These calculated values have been blurred a little, so none is exact

approximate HSE06 run on α-Al2O3, -1 state of N on the O site paired with a O vacancy (remark: At the highest saddle the closed shell isn't the lowest electronic state) finished: hopping barrier for long-range diffusion (in all three dimensions) = 4.79 eV
approximate HSE06 run on garnet Y3Al5O12, 0 state of interstitial He finished: energy barrier for diffusion (excluding formation) (along [1 -1 1]) = 1.23 eV
approximate HSE06 run on GeO2 [P42/mnm], vacancy-mediated lanthanum diffusion, rutile, on Ge's site, paired with a vacancy of Ge, charge -5 finished: migration barrier (along [0 0 1]) = 3.02 eV
approximate HSE06 run on BAs, Mn in interstitial configuration [0], zinc-blende, unpaired electrons: 3 finished: energy barrier for diffusion (excluding formation) (in all three dimensions) = 1.92 eV
approximate r2SCAN run on Al [Fm-3m], Ru migration by the vacancy mechanism, fcc, on Al's site, paired with a vacancy of Al finished: hopping barrier for long-range diffusion (in all three dimensions) = 1.44 eV
approximate r2SCAN run on AlN [P63mc], vacancy-assisted La on Al sites (with V_Al) with charge -3, wurtzite finished: migration barrier (within the (0 0 1) plane) = 3.24 eV
approximate HSE06 run on bixbyite Y2O3, +3 state of Fe interstitial, unpaired electrons: 5 finished: migration energy (in all three dimensions) = 1.9 eV
approximate r2SCAN run on TiO2 [P42/mnm], interstitial B diffusion, rutile, charge +3 finished: migration barrier (along [0 0 1]) = 0.7 eV
approximate r2SCAN run on LiTaO3, mobile interstitial H, q = +1, rhombohedral finished: migration barrier (along [1 -1 -1]) = 0.13 eV
approximate r2SCAN run on HfO2 [Pca21], +1 state of the K interstitial, polar orthorhombic finished: migration barrier (along [1 0 0]) = 2.04 eV
approximate r2SCAN run on zinc-blende ZnS, O(i) in charge state -2 finished: rate-limiting migration barrier (in all three dimensions) = 1.84 eV
approximate r2SCAN run on La2O3, vacancy-mediated Si_La (V_La partner) carrying total charge -2, hexagonal (remark: The lowest form's or the saddle's largest moves, in the smaller cell and then in HSE06, add up to over 0.8 Å, so HSE06's value is less sure) finished: kinetic barrier to long-range diffusion (within the (0 0 1) plane) = 2.8 eV
approximate r2SCAN run on ZrN, substitutional O on the N sublattice diffusing with a N vacancy, rock-salt finished: migration barrier (in all three dimensions) = 3.58 eV
approximate r2SCAN run on In0.5Ga0.5As, with In and Ga in alternate (001) planes (the real alloy is mostly random), P_i in charge state +1 finished: rate-limiting migration barrier (within the (0 0 1) plane) = 0.9 eV
approximate r2SCAN run on ZnTe [F-43m], As substituting Te and migrating via a Te vacancy with charge +1, zinc-blende finished: rate-limiting migration barrier (in all three dimensions) = 2.36 eV